La12Y3In intermetallic (P4/mmm, tetragonal) was studied in ML-r2SCAN+D4, from the Fermi surface, where its directionally averaged Drude plasma energy equals 2.71 eV. Within ML-DFT-r2SCAN, Y6CoSn intermetallic (Pm-3, cubic) is found to have a plasma frequency of 1.80 eV. Hf3Nb2Sb3Au (P63/mcm, hexagonal) was studied in ML-DFT-r2SCAN, where its plasma frequency equals 2.65 eV. SrBiTeO6 (P312) was studied in ML-DFT-r2SCAN, where its plasma frequency equals 1.16 eV.